| formula | symmetry | case | theory | remark | result |
|---|---|---|---|---|---|
| C19H14NOPS | P-1, triclinic | - | ML-HSE | - | predicted bandgap energy 3.58 eV |
| At1 N1 Ra2 | R-3m, rhombohedral | - | ML-r²SCAN+rVV10 | - | m_e* 0.40 mₑ |
| amorphous Ni75Ti18Co3W4 | - | - | ML-r²SCAN | a learned potential made the glass | energy of formation ΔE_f -0.15 eV per atom |
| Pmc21 AlInN2(010) [wurtzite (10-10)] on R-3m Ba3Nb2O8(01-15) | - | - | ML-r²SCAN+rVV10 with HSE06 band edges | - | ΔE_v (film relative to the substrate) 2.10 eV |
| In2 Nb2 Pt1 S2 Se2 | P4/nmm, tetragonal | (100) surface plane | ML-r²SCAN+rVV10 | - | surface energy γ 0.63 J m-2 |
| O8 Sb2 Sr3 | R-3m, rhombohedral | Li-for-Sr substitution (Li_Sr), at the allowed chemical potentials that minimize its formation energy | ML-r²SCAN with HSE06 band edges | further charges may be stable | defect formation energy with E_F halfway between the VBM and CBM 1.28 eV |
| film of triclinic HZO(101) [baddeleyite (-101)] on monoclinic arsenic telluride (100) | - | - | ML-r²SCAN+rVV10 with HSE06 band edges | - | ΔE_v (film relative to the substrate) -2.45 eV |
| Y5Si3/N-terminated diamond(100) interface | - | - | ML-r²SCAN with HSE06 band edges | this method failed a lab check | barrier height Φ_Bn 3.47 eV |
| SO3 | Ama2 | O vacancy | ML-HSE | further charges may be stable | (+/0) defect level above the top of the valence band 1.20 eV |
| Sc6GaSe3S2 | C2/m | - | ML-r²SCAN | - | Drude plasma energy ħΩ_p 3.62 eV |
| β-AlGaO3/β-Lu2O3 on β-Al0.75In0.25GaO3(001) | - | - | an ML model of a dielectric-dependent hybrid+SOC | this method failed a lab check | ΔE_c (second layer relative to the first layer) 0.83 eV |
| monolayer TiS3 on Bi(0001) | - | - | ML-r²SCAN+rVV10 | - | unrelaxed interfacial cleavage energy 0.35 J m-2 |
| As1 Cu1 Ga2 Te2 | I-4m2, tetragonal | Mg-for-Cu substitution (Mg_Cu) | ML-HSE | further charges may be stable | (+/0) defect level above the top of the valence band 0.93 eV |
| Rb2 Te3 | Pnma, orthorhombic | As-for-Te substitution (As_Te), at the allowed chemical potentials that minimize its formation energy | ML-r²SCAN+rVV10 with HSE06 band edges | further charges may be stable | defect formation energy with E_F halfway between the VBM and CBM 0.51 eV |
| amorphous 67.3In2O3·23GeO2·9.7Ga2O3 | - | - | ML-r²SCAN+rVV10 | a learned potential made the glass | Young's modulus 105 GPa |
| Ga2 Nd4 O9 | P-1, triclinic | (-121) surface plane | ML-r²SCAN+U | - | surface energy γ 1.07 J m-2 |